## La5CaIn4 [P4/mmm]
ML-r²SCAN results
modulus of elasticity in shear: 19 GPa

## La2ZrRh4Si3 [R-3m]
ML-r²SCAN results
modulus of elasticity in shear: 48 GPa